Approximate values from a learned model for real and hypothetical materials (not first-principles results):

Task: estimate the ML-G0W0 with spin-orbit coupling result for Sr2Ge2As3P [C2].
Answer: predicted band gap 1.3 eV

Q: What does ML-hybrid DFT (HSE06) give for SrHg2Se2S [Cmc2_1]?
A: The predicted band gap is 1.4 eV.

Task: estimate the ML-hybrid DFT (HSE06) result for Cd2SnO4 (cadmium orthostannate) [Fd-3m].
Answer: predicted band gap 1.8 eV

Task: estimate the ML-GW (G0W0 from r²SCAN) result for ScAl(BO3)2 [F222].
Answer: predicted band gap 7.7 eV

Task: estimate the ML-hybrid DFT (HSE06) result for Ni2MnRhO6 [R3].
Answer: predicted band gap 0.2 eV

Task: estimate the ML-hybrid DFT (HSE06) result for SmVO4 (samarium orthovanadate) [P6_422] (remark: 4f levels left out).
Answer: predicted band gap 4.8 eV

Task: estimate the ML-DD-r²SCANH with spin-orbit coupling result for LiCuAl2Te4 [C2/m].
Answer: predicted band gap 2.3 eV

Q: What does ML-hybrid DFT (HSE06) give for Ba2Cu2SeSF2 [P4mm]?
A: The predicted band gap is 2.6 eV.

Q: What does ML-hybrid DFT (HSE06) give for Cu2GdAsO6 [P1]?
A: The predicted band gap is 3.1 eV.

Q: What does ML-hybrid DFT (HSE06) give for Ba2V3O12 [I4mm]?
A: The predicted band gap is 2.0 eV.

Q: What does ML-hybrid DFT (HSE06) give for Fe4O5Ca3 [C2/c]?
A: The predicted band gap is 2.0 eV.

Q: What does ML-hybrid DFT (HSE06) give for CsRbSnSe2S [C2/m]?
A: The predicted band gap is 2.9 eV.

Q: What does ML-hybrid DFT (HSE06) give for FrSc5O8 [C2/m]?
A: The predicted band gap is 5.4 eV.

Q: What does ML-G0W0 with spin-orbit coupling give for Ca9InB2As9 [Pnma]?
A: The predicted band gap is 1.6 eV.

Q: What does ML-hybrid DFT (HSE06) give for La4PdSe7 [C2/m]?
A: The predicted band gap is 0.2 eV.

Q: What does ML-hybrid DFT (HSE06) give for Zr2NbO2As3 [Cmcm]?
A: The predicted band gap is 0.0 eV.

Q: What does an ML model of an optimally tuned hybrid with spin-orbit coupling give for Zn2OTe [P1]?
A: The predicted band gap is 1.4 eV.

Task: estimate the ML-GW (G0W0 from HSE06) result for LaTi3O6 [P-1].
Answer: predicted band gap 1.5 eV

Task: estimate the ML-hybrid DFT (HSE06) result for YAsI6 [C2].
Answer: predicted band gap 3.1 eV

Task: estimate the ML-hybrid DFT (HSE06) result for NbMnRhSi [P31m].
Answer: predicted band gap 0.0 eV

Q: What does ML-hybrid DFT (HSE06) give for ScNbC2 [Pnma]?
A: The predicted band gap is 0.0 eV.

Task: estimate the ML-HSEsol result for La4Hf2As2Se13 [Cm].
Answer: predicted band gap 1.4 eV

Task: estimate the ML-hybrid DFT (HSE06) result for Rb2NaGaAs2 [Ibam].
Answer: predicted band gap 1.6 eV

Task: estimate the ML-GW (G0W0 from r²SCAN) result for MgZnAs2 [P2_12_12_1].
Answer: predicted band gap 1.4 eV